{"formula": "film of Ti3InN (111) (Pm-3m) on AlN (0001)A (P63mc), lattice match 2", "xc": "ML-r2SCAN+rVV10 with HSE06 band edges", "remark": "this method failed a lab check", "φ_Bp [eV]": 3.05}